| compound | symmetry | method | result |
|---|---|---|---|
| AgCoAl4S8 | Cc | ML-DFT (r2SCAN) | density of states effective mass of holes 3.57 mₑ |
| orthorhombic In1 P1 Sr3 | No. 60 | ML-r²SCAN+rVV10 | visible light transmittance of a 10 nm film 46.7 % |
| orthorhombic Ca1 F3 Rb1 | No. 62 | ML-DFT (r2SCAN) | maximum phonon gap 45 cm-1 |
| triclinic Ca1 F8 Ni2 Pd1 | No. 2 | ML-DFT (r2SCAN) | stiffness coefficient c44 29.0 GPa |
| Mg2Pd5Au | Pbam | ML-DFT (r2SCAN) | lowest plasmon excitation energy 13.0 eV |
| HfHTeBr | R3m | ML-r²SCAN+rVV10 | conduction-band density-of-states effective mass 2.66 mₑ |
| AlOBr | P4/nmm | ML-r²SCAN+rVV10 | predicted minimum direct band gap 4.99 eV |
| Sc2TiB6 | P6/mmm | ML-DFT (r2SCAN) | interband contribution to ε_2 at 1 eV 7.1 |
| Ag2Al8Bi | I4/m | ML-DFT (r2SCAN) | bare intraband plasma frequency ħω_p 7.19 eV |
| K2Ni2NpS4 | C2/m | ML-r²SCAN+rVV10 | Fermi-level spin polarization 89 % |
| ScNbGe | P4/nmm | ML-DFT (r2SCAN) | spectral reflectance R(λ) at 550 nm 52.0 % |
| tetragonal Au3 La2 Pd4 Sc1 | No. 115 | ML-DFT (r2SCAN) | interband contribution to ε_2 at 0.5 eV 67 |